Machine-learning estimates for real and hypothetical materials (not first-principles results)

We ran an ML model of a dielectric-dependent hybrid with spin–orbit coupling on the KNb0.75Ta0.25O3/PbTiO3 heterojunction on a (001) SrTiO3 substrate (remark: this method failed a lab check) and found that its conduction band step from KTa0.25Nb0.75O3 to PbTiO3 is 0.5 eV. We ran an ML model of a dielectric-dependent hybrid with spin–orbit coupling on the CaTi0.75Hf0.25O3/SrTiO3 heterojunction on a (001) KTaO3 substrate (remark: this method failed a lab check) and found that its conduction band step from CaHf0.25Ti0.75O3 to SrTiO3 is -0.2 eV. We ran an ML model of a dielectric-dependent hybrid with spin–orbit coupling on the Pb0.5Ca0.5ZrO3/PbTi0.75Zr0.25O3 heterojunction on a (001) BiScO3 substrate (remark: this method failed a lab check) and found that its conduction band step from Ca0.5Pb0.5ZrO3 to PbZr0.25Ti0.75O3 is -2.0 eV. We ran an ML model of a dielectric-dependent hybrid with spin–orbit coupling on the Ca0.5Sr0.5TiO3/YScO3 heterojunction on a (001) SrTiO3 substrate (remark: this method failed a lab check) and found that its conduction band step from Sr0.5Ca0.5TiO3 to YScO3 is 3.1 eV. We ran an ML model of a dielectric-dependent hybrid with spin–orbit coupling on the La0.5Y0.5Al0.25In0.75O3/Pb0.5Sr0.5SnO3 heterojunction on a (001) PbSnO3 substrate (remark: this method failed a lab check) and found that its conduction band step from La0.5Y0.5Al0.25In0.75O3 to Sr0.5Pb0.5SnO3 is -1.6 eV. When KTa0.25Sb0.75O3/SrHf0.5Ge0.5O3 on SrHfO3(001) is calculated with an ML model of a dielectric-dependent hybrid with spin–orbit coupling (remark: this method failed a lab check), the conduction band step from KTa0.25Sb0.75O3 to SrHf0.5Ge0.5O3 is 3.9 eV. When the NaSb0.5Ta0.5O3/BiGaO3 heterojunction on a (001) GdScO3 substrate is calculated with an ML model of a dielectric-dependent hybrid with spin–orbit coupling (remark: this method failed a lab check), the conduction band step from NaTa0.5Sb0.5O3 to BiGaO3 is -0.4 eV. We ran an ML model of a dielectric-dependent hybrid with spin–orbit coupling on BaZr0.5Ti0.5O3/Y0.5Bi0.5Al0.25Sc0.75O3 on BaTiO3(001) (remark: this method failed a lab check) and found that its conduction band step from BaZr0.5Ti0.5O3 to Y0.5Bi0.5Al0.25Sc0.75O3 is 1.0 eV. When the Na0.5K0.5NbO3/Na0.5K0.5SbO3 heterojunction on a (001) Ca0.5Pb0.5Zr0.5Ge0.5O3 substrate is calculated with an ML model of a dielectric-dependent hybrid with spin–orbit coupling (remark: this method failed a lab check), the conduction band step from K0.5Na0.5NbO3 to K0.5Na0.5SbO3 is -1.3 eV. We ran an ML model of a dielectric-dependent hybrid with spin–orbit coupling on the Y0.5La0.5ScO3/LaScO3 heterojunction on a (001) La0.5Y0.5Ga0.25Sc0.75O3 substrate (remark: this method failed a lab check) and found that its conduction band step from La0.5Y0.5ScO3 to LaScO3 is -0.1 eV. When the β-Al0.75In0.5Ga0.75O3/β-In0.5Al1.5O3 heterojunction on a (010) β-In0.25Ga1.75O3 substrate is calculated with an ML model of a dielectric-dependent hybrid with spin–orbit coupling (remark: this method failed a lab check), the conduction band step from β-Al0.75In0.5Ga0.75O3 to β-Al1.5In0.5O3 is 0.8 eV. We ran an ML model of a dielectric-dependent hybrid with spin–orbit coupling on the NaSbO3/NaNb0.5Ta0.5O3 heterojunction on a (001) AgNbO3 substrate (remark: this method failed a lab check) and found that its conduction band step from NaSbO3 to NaTa0.5Nb0.5O3 is 1.1 eV. We ran an ML model of a dielectric-dependent hybrid with spin–orbit coupling on KTa0.75Sb0.25O3/PbSnO3 on K0.5Ag0.5TaO3(001) (remark: this method failed a lab check) and found that its conduction band step from KTa0.75Sb0.25O3 to PbSnO3 is -0.1 eV. We ran an ML model of a dielectric-dependent hybrid with spin–orbit coupling on the KNbO3/LaY0.25Al0.75O3 heterojunction on a (001) SrTiO3 substrate (remark: this method failed a lab check) and found that its conduction band step from KNbO3 to LaAl0.75Y0.25O3 is 3.4 eV. When the KNb0.5Ta0.5O3/Na0.5K0.5SbO3 heterojunction on a (001) PbSnO3 substrate is calculated with an ML model of a dielectric-dependent hybrid with spin–orbit coupling (remark: this method failed a lab check), the conduction band step from KTa0.5Nb0.5O3 to K0.5Na0.5SbO3 is -1.7 eV. When the Pb0.5Sr0.5TiO3/LaSc0.5Ga0.5O3 heterojunction on a (001) NaNbO3 substrate is calculated with an ML model of a dielectric-dependent hybrid with spin–orbit coupling (remark: this method failed a lab check), the conduction band step from Sr0.5Pb0.5TiO3 to LaGa0.5Sc0.5O3 is 3.0 eV. When β-Al0.75In0.25GaO3/β-In0.5Ga1.5O3 on β-Ga2O3(010) is calculated with an ML model of a dielectric-dependent hybrid with spin–orbit coupling (remark: this method failed a lab check), the conduction band step from β-Al0.75In0.25GaO3 to β-In0.5Ga1.5O3 is -1.0 eV. We ran an ML model of a dielectric-dependent hybrid with spin–orbit coupling on the PbGeO3/KNbO3 heterojunction on a (001) PbZr0.75Sn0.25O3 substrate (remark: this method failed a lab check) and found that its conduction band step from PbGeO3 to KNbO3 is 1.2 eV. We ran an ML model of a dielectric-dependent hybrid with spin–orbit coupling on BiAl0.25Sc0.75O3/La0.5Y0.5Al0.5Lu0.5O3 on AgTaO3(001) (remark: this method failed a lab check) and found that its conduction band step from BiAl0.25Sc0.75O3 to La0.5Y0.5Al0.5Lu0.5O3 is 2.7 eV. We ran an ML model of a dielectric-dependent hybrid with spin–orbit coupling on the CaHfO3/BaZrO3 heterojunction on a (001) PrScO3 substrate (remark: this method failed a lab check) and found that its conduction band step from CaHfO3 to BaZrO3 is -1.4 eV. When the β-Al1.25In0.5Ga0.25O3/β-Ga1.5Al0.5O3 heterojunction on a (010) β-AlIn0.5Ga0.5O3 substrate is calculated with an ML model of a dielectric-dependent hybrid with spin–orbit coupling (remark: this method failed a lab check), the conduction band step from β-Al1.25In0.5Ga0.25O3 to β-Al0.5Ga1.5O3 is 0.0 eV. We ran an ML model of a dielectric-dependent hybrid with spin–orbit coupling on LaYO3/PbZrO3 on KNbO3(001) (remark: this method failed a lab check) and found that its conduction band step from LaYO3 to PbZrO3 is -3.0 eV. When the β-Al0.25In0.25Ga1.5O3/β-Al0.75In0.5Ga0.75O3 heterojunction on a (−201) β-Al0.75Ga1.25O3 substrate is calculated with an ML model of a dielectric-dependent hybrid with spin–orbit coupling (remark: this method failed a lab check), the conduction band step from β-Al0.25In0.25Ga1.5O3 to β-Al0.75In0.5Ga0.75O3 is 0.1 eV. When the Pb0.5Ba0.5ZrO3/PbTiO3 heterojunction on a (001) SrTiO3 substrate is calculated with an ML model of a dielectric-dependent hybrid with spin–orbit coupling (remark: this method failed a lab check), the conduction band step from Ba0.5Pb0.5ZrO3 to PbTiO3 is -1.2 eV. We ran an ML model of a dielectric-dependent hybrid with spin–orbit coupling on the β-AlGaO3/β-In0.25Al0.75GaO3 heterojunction on a (001) β-Al0.75Ga1.25O3 substrate (remark: this method failed a lab check) and found that its conduction band step from β-AlGaO3 to β-Al0.75In0.25GaO3 is -0.5 eV. When the β-AlGa0.75In0.25O3/β-In0.5Al1.5O3 heterojunction on a (−201) β-Al0.75Ga1.25O3 substrate is calculated with an ML model of a dielectric-dependent hybrid with spin–orbit coupling (remark: this method failed a lab check), the conduction band step from β-AlIn0.25Ga0.75O3 to β-Al1.5In0.5O3 is 0.3 eV. When the PbGe0.5Hf0.5O3/LaSc0.5Al0.5O3 heterojunction on a (001) BiScO3 substrate is calculated with an ML model of a dielectric-dependent hybrid with spin–orbit coupling (remark: this method failed a lab check), the conduction band step from PbHf0.5Ge0.5O3 to LaAl0.5Sc0.5O3 is 2.1 eV. We ran an ML model of a dielectric-dependent hybrid with spin–orbit coupling on β-Al0.5In0.25Ga1.25O3/β-Al0.75Ga1.25O3 on β-Al0.75Ga1.25O3(−201) (remark: this method failed a lab check) and found that its conduction band step from β-Al0.5In0.25Ga1.25O3 to β-Al0.75Ga1.25O3 is 0.4 eV. We ran an ML model of a dielectric-dependent hybrid with spin–orbit coupling on the PbTiO3/KNbO3 heterojunction on a (001) PrScO3 substrate (remark: this method failed a lab check) and found that its conduction band step from PbTiO3 to KNbO3 is -0.4 eV. When Y0.5Bi0.5ScO3/AgSbO3 on PrScO3(001) is calculated with an ML model of a dielectric-dependent hybrid with spin–orbit coupling (remark: this method failed a lab check), the conduction band step from Y0.5Bi0.5ScO3 to AgSbO3 is -3.2 eV. We ran an ML model of a dielectric-dependent hybrid with spin–orbit coupling on LaGa0.5Y0.5O3/La0.5Y0.5Al0.25Sc0.75O3 on Ca0.5Pb0.5SnO3(001) (remark: this method failed a lab check) and found that its conduction band step from LaGa0.5Y0.5O3 to La0.5Y0.5Al0.25Sc0.75O3 is -0.4 eV. When the KNb0.5Ta0.5O3/PbTi0.5Hf0.5O3 heterojunction on a (001) Sr0.5Pb0.5SnO3 substrate is calculated with an ML model of a dielectric-dependent hybrid with spin–orbit coupling (remark: this method failed a lab check), the conduction band step from KTa0.5Nb0.5O3 to PbHf0.5Ti0.5O3 is 0.8 eV.